Predictions of a model fitted to DFT for known or invented materials (not first-principles results)

Na4Th2SiAgF17 in C2/c, (10-1) surface by ML-r2SCAN -> γ_surf 0.44 J m⁻²